Wherever a method is named below, the value is a machine-learned estimate of what it would give, not a calculation or measurement. Some random noise has been added.

ML-estimated r2SCAN+rVV10 work of separation for Au(111) on KCl(001) (rock salt structure) with S at an areal density of 4.3 nm^-2 trapped beneath the film (remark: this method failed a lab check: a work of adhesion's change between two substrates): 0.39 J m⁻².
The ML-estimated DFT-HSE06 value of the E<sub>b</sub> (neutral defects, isolated defects minus complex) for interstitial Pd next to interstitial S in wurtzite GaN (P63mc) is about 3.7 eV.
For Re on Ge's site next to Ti on Ge's site in diamond-cubic Ge (Fd-3m), the E_bind (positive if bound) for neutral defects expected from ML-estimated DFT-HSE06 is about 1.25 eV.
In this work, the pair binding energy (positive = bound) for neutral defects for interstitial Cu complexed with a substitutional Nb dopant in α-Ge at the ML-estimated DFT-HSE06 level is 2.08 eV.
The ML-estimated DFT-HSE06 value of the incremental interstitial binding energy for an extra Co atom between lattice sites attached to a vacancy whose nearest neighbours include two C in Si (remark: all defects neutral) is 3.13 eV.
Using ML-estimated DFT-HSE06, we find that the pairing energy (positive means attraction) for neutral pair from neutral constituents for a Sr substitutional on Ge paired with an interstitial H atom (Sr_Ge–Hᵢ) in rutile GeO₂ (P4₂/mnm) is about 3.5 eV.
The entry for interstitial Pt adjacent to S incorporated on the Si sublattice in zinc-blende Si0.5Ge0.5 (an ordered alloy) records the ML-estimated DFT-HSE06 binding energy (positive if they attract) (between neutral defects) as 1.4 eV.
Result for Ru(0001) on TaN(10-10) (tungsten carbide structure) with 5.9e14 Cl atoms per square centimetre between them (remark: not checked against measurements), ML-estimated DFT-r2SCAN level, impurity-modified work of separation: about 0.08 J m⁻².
Entry for a Na–Se defect pair (Naᵢ–Se_O) in wurtzite BeO: ML-estimated DFT-HSE06 binding energy for neutral pair from neutral constituents (isolated defects minus complex) = 0.44 eV.
Here the work of adhesion (energy per area to part the interface into relaxed surfaces, leaving the impurity where the energy is lower) for a layer of RuAl(110) on a substrate of HfO2(210) (polar orthorhombic hafnia structure) with a sheet density of 1.1e15 O atoms per cm² sandwiched between them (remark: this method failed a lab check: a work of adhesion's change between two substrates) is given by ML-estimated r2SCAN+rVV10 as 1.91 J m⁻².
For reference, the ML-estimated DFT-r2SCAN interface segregation energy (referenced to the dopant inside the semiconductor, negative if the best interface site attracts it) for the Hf interstitial at the boundary between Si(110) and a film of PtTe2 (relaxed from COD 1537197) (remark: an idealized interface) is -2.94 eV.
With the ML-estimated DFT-r2SCAN functional, the dopant segregation energy for the VRh3/Si(111) heterointerface hosting the B_Si substitutional defect (remark: an idealized interface) works out to -0.9 eV.
ML-estimated r2SCAN+rVV10 | NiAl(110) deposited over 1.3e15 S atoms per square centimetre on WB(110) (α-MoB structure) (remark: this method has passed no lab check, and failed one on pairs that react) | relaxed interfacial work of separation | about 2.3 J m⁻²
For one Cu atom in an interstitial position at the junction of a-Lu2O3 and Ge(100) (remark: an idealized interface; a learned potential made the glass), the ML-estimated DFT-r2SCAN minimum segregation energy (interface minus semiconductor interior, at the most favourable site) is about -1.3 eV.
If you need the attachment energy (one extra neutral interstitial joining a neutral cluster, positive if bound) for the defect in diamond cubic Si made by adding interstitial F to the vacancy-dopant cluster As3V, ML-estimated DFT-HSE06 gives 3.0 eV.
Here the segregation energy (minimum dopant energy over interface sites minus its energy within the semiconductor) for one Li atom in an interstitial position at the buried interface of a-Al0.6Hf0.4O1.7-covered SiGe(100) (remark: an idealized interface; a learned potential made the glass) is given by ML-estimated DFT-r2SCAN as -1.99 eV.
